Estimates, from a fitted model

Columns: ML-estimated volume modulus [GPa]; ML-estimated tensile modulus [gigapascals]; ML-estimated melting point [kelvin]; ML-estimated Debye temperature θ_D [kelvins]
RbNd2Sb9Se3I8 24 28.2 871 147
YW2 170 173 2573 279
Fe5CoSi4Cr 190 268 1544 560
IrPd 270 311 2052 360
RbFe₀.₀₂Mn₀.₉₈F₃ 68 79 1239 381
K₃In₃CuBr₁₀ 15 17.6 618 133
Li₂MnCO₄ 71 83 1179 502
MnSnAs 51 79 948 250